Estimated by a model fitted to DFT

BaSnF₆(01-12) [R-3] deposited on MgWO₄(110) [P2/c] was studied in ML-r2SCAN+rVV10, where its work of separation per unit area equals 1.33 J/m².
FeNi$_{3}$(110) with a Ta$_{2}$N(10-10) overlayer was studied in ML-r2SCAN+rVV10, where its work of separation per unit area equals 4.21 J/m².
YZn(100) with a SrMg(110) overlayer was studied in ML-r2SCAN+rVV10, where its work of separation per unit area equals 1.88 J/m².
a Sr(001) coating on LiNbO$_{3}$(11−20) was studied in ML-r2SCAN+rVV10 (remark: this method failed a lab check: a work of adhesion's change between two substrates), where its interface separation energy equals 1.48 J/m².
Ta$_{2}$B(211) with a TaN(10-11) (P-62m) overlayer was studied in ML-r2SCAN+rVV10, where its work of separation per unit area equals 4.24 J/m².
Al(111) on TiSi2(001) (C54 structure) was studied in ML-r2SCAN+rVV10 (remark: this method has passed no lab check, and failed one on pairs that react), where its interface separation energy equals 2.4 J/m².
Within ML-r2SCAN+rVV10, Li(111) with a LuPd(110) overlayer is found to have a work of separation per unit area of 1.49 J/m².
Within ML-r2SCAN+rVV10, Pm-3m HoHg(110) on P-6m2 TaN(11-20) is found to have a work of separation per unit area of 3.43 J/m².